Machine-learning estimates (not first-principles results)

ML-r2SCAN+rVV10 and r2SCAN gives KHoZnTe3 (Cmcm) a hole polaron effective mass of 0.55 m_e.